Surrogate-model predictions

Compound & Method & Remark & Result \\
\hline
Fe(110) on HfO2(101) (tetragonal zirconia structure) & ML-r2SCAN+rVV10 & this method failed a lab check: a work of adhesion's change between two substrates & work of separation (WoS) 1.75 J/m2 \\
ThSe(100) grown on ZnTe(110) & ML-r2SCAN+rVV10 & this method failed a lab check: work of separation & work of interfacial separation 0.73 J/m2 \\
Pd₃Te₂(010) grown on ZnSe(100) & ML-r2SCAN+rVV10 & this method failed a lab check: work of separation & work of interfacial separation 0.86 J/m2 \\
SrPd₂(100) grown on LaRu₂(100) & ML-r2SCAN+rVV10 & - & work of interfacial separation 3.15 J/m2 \\
RuAl₂(111) grown on Ag₂O(100) & ML-r2SCAN+rVV10 & - & work of interfacial separation 3.72 J/m2 \\
Ru₇B₃(0001) grown on MgBr₂(0001) & ML-r2SCAN+rVV10 & this method failed a lab check: work of separation & work of interfacial separation 0.66 J/m2 \\
Ru(0001) grown on NbSi₂(0001) & ML-r2SCAN+rVV10 & - & work of interfacial separation 5.56 J/m2 \\
Fm-3m ZrB12(100) on Cmcm YGe(001) & ML-r2SCAN+rVV10 & - & work of interfacial separation 2.48 J/m2 \\
Na(100) grown on MnO₂(110) & ML-r2SCAN+rVV10 & this method failed a lab check: work of separation & work of interfacial separation 1.87 J/m2 \\
NiSi₂(110) grown on hexagonal BN(0001) & ML-r2SCAN+rVV10 & this method failed a lab check: work of separation & work of interfacial separation 0.37 J/m2 \\
I-43d Y2C3(100) on Fm-3m MgS(100) & ML-r2SCAN+rVV10 & this method failed a lab check: work of separation & work of interfacial separation 0.99 J/m2 \\
KErS₂(0001) grown on Ta₃N₅(001) & ML-r2SCAN+rVV10 & - & work of interfacial separation 0.6 J/m2 \\